Estimates from a network trained on simulations (not calculations)

β-Mg$_2$Si(111) on an orthorhombic Ta$_3$N$_5$(001) substrate by ML-r2SCAN+rVV10 → minimum distance across the interface d$_{min}$ 2.05 Å
cubic ScB$_{12}$(100) on an orthorhombic GeAsSe(001) substrate by ML-r2SCAN+rVV10 → minimum distance across the interface d$_{min}$ 2.03 Å
rhombohedral Y$_2$C(10$\bar{1}$4) on a tetragonal HfO$_2$(100) substrate by ML-r2SCAN+rVV10 → minimum distance across the interface d$_{min}$ 2.19 Å
tetragonal Ba$_3$TiS$_5$(001) on a tetragonal Ba$_2$PbO$_4$(110) substrate, fit 2 by ML-r2SCAN+rVV10 → minimum distance across the interface d$_{min}$ 2.30 Å
tetragonal Ti$_5$Si$_4$(001) on a hexagonal MoC(11$\bar{2}$0) substrate, fit 3 by ML-r2SCAN+rVV10 → minimum distance across the interface d$_{min}$ 1.94 Å
orthorhombic Sc$_2$Te$_3$(001) on a TiO$_2$(100) (P4$_2$/mnm) substrate by ML-r2SCAN+rVV10 → minimum distance across the interface d$_{min}$ 2.01 Å
Fm-3m NbN(100) on Pm-3m BaMoO3(100) by ML-r2SCAN+rVV10 → minimum distance across the interface d$_{min}$ 2.09 Å
Pm-3m NbRh3(111) on R-3m Ge4As2Te7(0001) by ML-r2SCAN+rVV10 → minimum distance across the interface d$_{min}$ 2.57 Å